a film of As2S3(010) on BiScO3(010) was studied in ML-r²SCAN+rVV10 (remark: this method failed a lab check), where its interface separation energy equals 0.49 J m-2.